Predictions of a model fitted to DFT for possibly hypothetical materials

Crystal, Space group, Theory, Predicted min. direct gap [eV]
Tl2NaSrF6, "I4/m, no. 87", ML-HSE06, 1.33
Ba2GeS2F2, P-4m2, ML-HSE06, 2.30
CdCoAsBr, "Pmma, no. 51", ML-HSE06, 1.69
Pb3O2(AlO3), "Pbam, no. 55", ML-r²SCAN+U, 1.46
CuZn2Pb2I, "F-43m, no. 216", ML-HSEsol, 0.84
Mn3Cr2Nb(PO4)6, "P1, no. 1", ML-r²SCAN+U, 0.36
Zn3In2Ga4Te12, "P1, no. 1", ML-HSE06, 1.69
Ba3Sb2O, "Pbam, no. 55", ML-r²SCAN+rVV10, 0.76